Surrogate-model predictions for known or invented materials (not calculations)

Within ML-r2SCAN+rVV10 with HSE06 band edges, a Nd-for-Mn substitution (Nd_Mn) in MgMnS2 (P3m1, no. 156) (at the defect's most favorable μ limit) (remark: further charges may be stable) is found to have an E_f(q = +1, EF = E_VBM) of -0.63 eV.